# Approximate values from a learned model for possibly hypothetical materials

ML-r2SCAN+rVV10 run on Hf2N2S(01-11) (P-3m1) covered by scandium aluminate (001) (Pnma) finished: interface dipole = -0.6 eV
ML-r2SCAN+rVV10 run on I4/mmm In(101) on P63/mmc MoTe2(0001) finished: interface dipole = -0.3 eV
ML-r2SCAN+rVV10 run on I4/mmm La2BiO2(101) on P42/mnm TiO2(100) finished: interface dipole = -3.3 eV
ML-r2SCAN+rVV10 run on calcium magnesium nitride (10-11) (P-3m1) covered by indium arsenide (110) (F-43m), fit 3 finished: interface dipole = 1.6 eV
ML-r2SCAN+rVV10 run on silicon(100) (Fd-3m) covered by silver aluminate (10-10) (P63/mmc), fit 2 finished: interface dipole = -0.5 eV
ML-r2SCAN+rVV10 run on lanthanum fluorosulfide (001) (P4/nmm) covered by rubidium hydride (100) (Fm-3m) finished: interface dipole = -1.3 eV
ML-r2SCAN+rVV10 run on neodymium aluminate (101) (Pnma) covered by hafnium(10-11) (P63/mmc) finished: interface dipole = 2.0 eV
ML-r2SCAN+rVV10 run on MgAl2Se4(0001) (R-3m) covered by tungsten(100) (Im-3m) finished: interface dipole = 0.8 eV
ML-r2SCAN+rVV10 run on ZnCoTe(110) (F-43m) covered by Nb5Se4(100) (I4/m) finished: interface dipole = -0.4 eV
ML-r2SCAN+rVV10 run on Amm2 KNbO3(010) on Pnma CaTiO3(001) finished: interface dipole = 0.2 eV
ML-r2SCAN+rVV10 run on Fm-3m Mg2Sn(111) on R-3m NaN3(01-12) finished: interface dipole = 1.2 eV
ML-r2SCAN+rVV10 run on lead zirconate (001) (Pbam) covered by Rb2PtC2(11-20) (P-3m1) finished: interface dipole = -1.1 eV
ML-r2SCAN+rVV10 run on HgCdTe2(001) (P-4m2) [zincblende (100)] covered by rubidium bromide (110) (Fm-3m) finished: interface dipole = -0.9 eV
ML-r2SCAN+rVV10 run on indium phosphide (100) (F-43m) covered by calcium hydride iodide (001) (P4/nmm) finished: interface dipole = -0.4 eV
ML-r2SCAN+rVV10 run on tungsten diselenide (0001) (P63/mmc) covered by tantalum nitride (100) (Fm-3m) finished: interface dipole = -0.9 eV
ML-r2SCAN+rVV10 run on Fm-3m NaCl(110) on R3m MoS2(0001) finished: interface dipole = 0.0 eV